Predictions of a model fitted to DFT for materials that may not exist.

crystal  space group  method  Vd
monoclinic UY₂O₆  C2/c, #15  ML-r2SCAN shifted to the HSE06 gap + spin-orbit coupling  23.2
Se2Te4O11Cl2  P-1  ML-r2SCAN shifted to the HSE06 gap  21.0
triclinic Ca₆Zr₃O₁₁(OH)₂  P1̄, #2  ML-r2SCAN shifted to the HSE06 gap  43.4
monoclinic Tl₃Fe₃CoHgBr₁₃  P2₁/c, #14  ML-r2SCAN+U+rVV10 shifted to the HSE06 gap  12.4
monoclinic RbV₃GeI₂BrF₁₅  P2₁/m, #11  ML-r2SCAN+rVV10 shifted to the HSE06 gap  13.6
Sc2Bi4O9  P-3c1  ML-r2SCAN shifted to the HSE06 gap + spin-orbit coupling  12.5
orthorhombic KCdAuS₂  Cmme, #67  ML-r2SCAN+rVV10 shifted to the HSE06 gap  12.8
cubic Na₃OI  Pm3̄m, #221  ML-r2SCAN shifted to the HSE06 gap  19.8